Neural-network predictions for possibly hypothetical materials:

## Bi2HgSe2S2 (Immm), (103) surface
ML-r²SCAN results
specific surface energy: 0.3 J/m^2

## Cr2Fe3Ga intermetallic (P6_3/mmc, hexagonal), (10-13)-oriented surface
ML-r²SCAN results
specific surface energy: 2.1 J/m^2

## beryllium zinc mercury sulfide (BeZnHg2S4) (C2/c, monoclinic), (22-1)-oriented surface
ML-r²SCAN results
specific surface energy: 0.4 J/m^2

## (010) BaMgPb4Br6Cl6 surface (C2/m, monoclinic)
ML-r2SCAN+rVV10 results
specific surface energy: 0.3 J/m^2

## rubidium gallium sulfide (RbGaS2) (R3m, rhombohedral), (0001)-oriented surface
ML-r²SCAN results
specific surface energy: 0.3 J/m^2

## potassium chromium manganese oxide (KCrMn2O6) (P-31m, trigonal), (0001)-oriented surface
ML-r2SCAN+U results
specific surface energy: 0.4 J/m^2

## yttrium palladium silicide (Y3Pd4Si4) (Immm, orthorhombic), (100)-oriented surface
ML-r²SCAN results
specific surface energy: 1.6 J/m^2

## PtAu5 (C2/m), (101) surface
ML-r²SCAN results
specific surface energy: 1.0 J/m^2

## magnesium palladium antimonide (Mg2Pd8Sb) (C2/m, monoclinic), (010)-oriented surface
ML-r²SCAN results
specific surface energy: 1.3 J/m^2

## Na2Zn(PO4)(OH) (P2_1/c, monoclinic), (10-1)-oriented surface
ML-r²SCAN results
specific surface energy: 0.5 J/m^2

## mercury lead oxide (Hg2PbO3) (Cmcm, orthorhombic), (111)-oriented surface
ML-r²SCAN results
specific surface energy: 0.3 J/m^2

## copper indium zirconium selenide (CuInZrSe3) (P2_1/m, monoclinic), (100)-oriented surface
ML-r²SCAN results
specific surface energy: 0.1 J/m^2